Si₀.₄₆P₀.₂₈La₀.₂₆O₂.₀₁ glass | ML-r2SCAN+rVV10 (remark: a learned potential made the glass) | formation energy -3.0 eV/atom
(110) Mo₃Ga₂C surface (P4₁32) | ML-r2SCAN | surface energy 1.8 J/m2
Ir(111)/SrO-terminated SrTiO₃(001) stack | ML-r2SCAN+rVV10 with HSE06 band edges | electron barrier 1.8 eV
(0001) thallium(I) oxide surface (P6₃/mmc) | ML-r2SCAN+rVV10 | ionization potential 4.8 eV
tetragonal NbRu(101)/hexagonal Ba₄Ta₂O₉(0001) interface | ML-r2SCAN+rVV10 with HSE06 band edges (remark: this method failed a lab check) | electron barrier 1.8 eV
amorphous Sb4In78Se18 | ML-r2SCAN with HSE06's shift (remark: a learned potential made the glass; this method failed a lab check) | estimated Tauc gap 0.5 eV
V(100)/1L-WSi₂N₄ junction | ML-r2SCAN+rVV10 with HSE06 band edges (remark: this method failed a lab check) | electron barrier 0.3 eV
AmGeF7 (P21) | ML-r2SCAN (remark: without LO-TO splitting) | highest zone-center phonon 661 cm-1
SrAs₂O₄ (C2) | ML-HSE06 | estimated band gap 5.0 eV
HfW₇O₂₄ (P-1) | ML-r2SCAN+U and HSE06 | static dielectric constant 51
Ir(111)/1L-GaTe junction | ML-r2SCAN+rVV10 | unrelaxed work of separation 1.2 J/m²
GaAl₆Sb₇ (R3) | ML-LAK | estimated band gap 1.5 eV
Hf₉Sc₄Mo₄CS₄ (Pc) | ML-r2SCAN | mean linear thermal expansion at 300 K 8 ppm/K
Ia-3 Lu2O3(100) on R-3m RbLaO2(0001) | ML-r2SCAN+rVV10 with HSE06 band edges | valence offset (film less substrate) -1.2 eV
AgCuMgGeSe4 (P-1), (011) surface | ML-r2SCAN | surface energy 0.3 J/m2
amorphous Al39Nb37Mg17Hf7 oxide | ML-r2SCAN (remark: a learned potential made the glass) | static dielectric constant 15
Mn₅SnS₅ (C2/m) | ML-r2SCAN | plasma frequency 1.8 eV
Sr4P2O (I4/mmm), O vacancy | ML-r2SCAN+rVV10 with HSE06 band edges (remark: further charges may be stable) | transition level above valence band (+1/0) 1.6 eV
K₂Rb₄Zr₃S₁₁ (P2₁/m) | ML-r2SCAN+rVV10 | hole mass 2.6 m_e
In₂AlP₃ (I-4m2), magnesium on the indium site (Mg_In) | an ML model of the study of a defect (r2SCAN, against HSE06's band edges) (remark: further charges may be stable) | defect's formation energy in mid-gap, under the growth that favours it 0.2 eV
Sr₃Ca₁₂Y (P4/mmm) | ML-r2SCAN | mean linear thermal expansion at 300 K 18 ppm/K
Si(001) covered by ScSn₂, with Sb segregation | ML-r2SCAN | interface energy 0.6 J/m²
Cd₂LiFS₂ (Pmn2₁) | ML-r2SCAN+rVV10 | bulk modulus 54 GPa
film of tetragonal BaTiO₃(110) on tetragonal Rb₂CaH₄(001) | ML-r2SCAN+rVV10 with HSE06 band edges | valence offset (film less substrate) -1.4 eV
Na2YPuS4 (C2/m) | ML-HSE06+SOC | electron effective mass 9 m_e
film of monoclinic MgV₂O₆(001) on rhombohedral RbLaO₂(10-14) | ML-r2SCAN+rVV10 with HSE06 band edges | valence offset (film less substrate) -1.2 eV
C2/c Y2GeO5(20-1) on P42/nmc HfO2(101), fit 4 | ML-r2SCAN+rVV10 (remark: this method failed a lab check) | work of separation 1.6 J/m²
C₁₁H₉F₂NO₆ (P-1) | ML-r2SCAN+rVV10 | electron effective mass 9 m_e
HfN(100)/1L-phosphorene junction | ML-r2SCAN+rVV10 | unrelaxed work of separation 1.8 J/m²
Sr₃Y₂P₄ (C2/c), strontium–yttrium anti-site defect pair, charge: 0 | ML-r2SCAN+rVV10 | energy to exchange two nearby atoms 1.0 eV
La₆Co₂Ru (C2/m) | ML-r2SCAN | plasma frequency 2.7 eV
FrPbBiCl₆ (P4/mmm) | ML-r2SCAN+rVV10 | electron effective mass 0.5 m_e